{"formula": "a-La2O3–Ga2O3–Y2O3 (46 mol% La2O3, 46 mol% Ga2O3, 8 mol% Y2O3)", "xc": "ML-HSE06", "remark": "a learned potential made the glass", "estimated electronic band gap taking tail states into account [eV]": 4.73}